Machine-learning estimates for possibly hypothetical materials (not first-principles results):

## Be2Fe7TeSe8S [I-42d]
ML-DD-r²SCANH with spin-orbit coupling results
minimum direct energy gap less the fundamental gap with the dielectric-dependent hybrid DD-r²SCANH: 0.060 eV